HgTeS$_{3}$ [P3$_{1}$], nitrogen dopant on a sulfur site, in the growth that favours it most | ML-r2SCAN with HSE06 band edges (remark: further charges may be stable) | E$_{form}$ (E$_{F}$ at midgap) 3.29 eV
ZnIn2SnP4 [I-42m], Al on In's site, in the growth that favours it most | ML-r2SCAN+rVV10 with HSE06 band edges (remark: further charges may be stable) | E$_{form}$ (E$_{F}$ at midgap) 0.02 eV
Al$_{4}$SnSe$_{7}$ [Pc], indium dopant on a tin site, in the growth that favours it most | ML-r2SCAN+rVV10 with HSE06 band edges (remark: further charges may be stable) | E$_{form}$ (E$_{F}$ at midgap) 0.40 eV
La3ZnAlSe7 [P63], Se vacancy, in the growth that favours it most | ML-r2SCAN with HSE06 band edges (remark: further charges may be stable) | E$_{form}$ (E$_{F}$ at midgap) 1.41 eV
Cu$_{2}$CdSiTeS$_{3}$ [Cm], molybdenum dopant on a silicon site, in the growth that favours it most | ML-r2SCAN with HSE06 band edges (remark: further charges may be stable) | E$_{form}$ (E$_{F}$ at midgap) 1.81 eV
Ca$_{5}$MgZrBi$_{2}$O$_{11}$ [C2/m], fluorine dopant on an oxygen site, in the growth that favours it most | ML-r2SCAN with HSE06 band edges (remark: further charges may be stable) | E$_{form}$ (E$_{F}$ at midgap) 0.69 eV
Mg2SnGeP4 [I-4], O on P's site, in the growth that favours it most | ML-r2SCAN with HSE06 band edges (remark: further charges may be stable) | E$_{form}$ (E$_{F}$ at midgap) 2.57 eV
BN [P6$_{3}$mc], oxygen dopant on a nitrogen site, in the growth that favours it most | ML-r2SCAN with HSE06 band edges (remark: further charges may be stable) | E$_{form}$ (E$_{F}$ at midgap) 1.95 eV
anti-Ruddlesden–Popper Ca$_{4}$Bi$_{2}$O, hydrogen interstitial, in the growth that favours it most | ML-r2SCAN+rVV10 with HSE06 band edges (remark: further charges may be stable) | E$_{form}$ (E$_{F}$ at midgap) 1.21 eV
In3BAsP3 [P-43m], interstitial H | an ML model of the study of a defect (r2SCAN+rVV10, against HSE06's band edges) (remark: further charges may be stable) | formation energy of the defect with the Fermi level at mid-gap, under growth conditions that favour it 1.47 eV
La3Ga5O12 [Ia-3d], interstitial O, in the growth that favours it most | ML-r2SCAN with HSE06 band edges (remark: further charges may be stable) | E$_{form}$ (E$_{F}$ at midgap) 2.79 eV
MgCdGe2P4 [I-4], Li on Mg's site | an ML model of the study of a defect (r2SCAN, against HSE06's band edges) (remark: further charges may be stable) | formation energy of the defect with the Fermi level at mid-gap, under growth conditions that favour it 0.41 eV
RbYMnTe$_{3}$ [Cmcm], antisite yttrium on the manganese sublattice, in the growth that favours it most | ML-r2SCAN+rVV10 with HSE06 band edges (remark: further charges may be stable) | E$_{form}$ (E$_{F}$ at midgap) 1.30 eV
CdZnS2 [Pna21], In on Cd's site, in the growth that favours it most | ML-r2SCAN with HSE06 band edges (remark: further charges may be stable) | E$_{form}$ (E$_{F}$ at midgap) -0.32 eV
Ba$_{2}$BiInSe$_{5}$ [Cmc2$_{1}$], missing indium atom, in the growth that favours it most | ML-r2SCAN+rVV10 with HSE06 band edges (remark: further charges may be stable) | E$_{form}$ (E$_{F}$ at midgap) 1.15 eV
Be$_{3}$Cu$_{8}$Si$_{4}$HgS$_{16}$ [P-42m], antisite beryllium on the silicon sublattice, in the growth that favours it most | ML-r2SCAN with HSE06 band edges (remark: further charges may be stable) | E$_{form}$ (E$_{F}$ at midgap) 0.49 eV
Ag$_{3}$Te$_{2}$PSe$_{2}$ [P1], iron dopant on a silver site | an ML model of the study of a defect (r2SCAN+rVV10, against HSE06's band edges) (remark: further charges may be stable) | formation energy of the defect with the Fermi level at mid-gap, under growth conditions that favour it 1.06 eV
BPS$_{4}$ [I222], beryllium dopant on a boron site, in the growth that favours it most | ML-r2SCAN+rVV10 with HSE06 band edges (remark: further charges may be stable) | E$_{form}$ (E$_{F}$ at midgap) 0.34 eV
Cu2CdGeSe4 [I-42m], Co on Cu's site, in the growth that favours it most | ML-r2SCAN with HSE06 band edges (remark: further charges may be stable) | E$_{form}$ (E$_{F}$ at midgap) 0.37 eV
YMo$_{2}$BiO$_{9}$ [C2/c], carbon dopant on a bismuth site, in the growth that favours it most | ML-r2SCAN with HSE06 band edges (remark: further charges may be stable) | E$_{form}$ (E$_{F}$ at midgap) 2.00 eV
Tl$_{2}$MgSnTe$_{4}$ [P4/nbm], missing tellurium atom, in the growth that favours it most | ML-r2SCAN with HSE06 band edges (remark: further charges may be stable) | E$_{form}$ (E$_{F}$ at midgap) 1.05 eV
Sn$_{2}$As$_{2}$Se$_{5}$ [P-3m1], silver interstitial | an ML model of the study of a defect (r2SCAN+rVV10, against HSE06's band edges) (remark: further charges may be stable) | formation energy of the defect with the Fermi level at mid-gap, under growth conditions that favour it 0.62 eV
ZrRhSb [F-43m], Te on Sb's site, in the growth that favours it most | ML-r2SCAN with HSE06 band edges (remark: further charges may be stable) | E$_{form}$ (E$_{F}$ at midgap) -0.08 eV
Sr3AlSb3 [Cmce], Ge on Al's site, in the growth that favours it most | ML-r2SCAN+rVV10 with HSE06 band edges (remark: further charges may be stable) | E$_{form}$ (E$_{F}$ at midgap) 0.63 eV
Ba$_{2}$PuS$_{4}$ [I4/mmm], barium self-interstitial, in the growth that favours it most | ML-r2SCAN with HSE06 band edges (remark: further charges may be stable) | E$_{form}$ (E$_{F}$ at midgap) 1.07 eV
CuBO$_{2}$ [I-42d], silicon dopant on a boron site, in the growth that favours it most | ML-r2SCAN with HSE06 band edges (remark: further charges may be stable) | E$_{form}$ (E$_{F}$ at midgap) 1.74 eV
Mg$_{3}$P$_{2}$ [P4$_{2}$/nmc], hafnium dopant on a magnesium site | an ML model of the study of a defect (r2SCAN, against HSE06's band edges, with one trapped carrier's self-interaction removed) (remark: further charges may be stable) | formation energy of the defect with the Fermi level at mid-gap, under growth conditions that favour it 0.87 eV
FeSi$_{6}$P$_{4}$ [P1], zinc dopant on an iron site | an ML model of the study of a defect (r2SCAN, against HSE06's band edges) (remark: further charges may be stable) | formation energy of the defect with the Fermi level at mid-gap, under growth conditions that favour it 1.34 eV
LaF$_{3}$ [P6$_{3}$/m], zirconium dopant on a lanthanum site, in the growth that favours it most | ML-r2SCAN with HSE06 band edges (remark: further charges may be stable) | E$_{form}$ (E$_{F}$ at midgap) -1.15 eV
Hf$_{2}$N$_{2}$S [Immm], aluminum dopant on a hafnium site, in the growth that favours it most | ML-r2SCAN with HSE06 band edges (remark: further charges may be stable) | E$_{form}$ (E$_{F}$ at midgap) 1.51 eV
alpha-Bi$_{2}$Mo$_{3}$O$_{12}$, nitrogen dopant on an oxygen site | an ML model of the study of a defect (r2SCAN, against HSE06's band edges, with one trapped carrier's self-interaction removed) (remark: further charges may be stable) | formation energy of the defect with the Fermi level at mid-gap, under growth conditions that favour it 3.28 eV
In(GeO3)(OH) [P-1], interstitial O, in the growth that favours it most | ML-r2SCAN with HSE06 band edges (remark: further charges may be stable) | E$_{form}$ (E$_{F}$ at midgap) 3.09 eV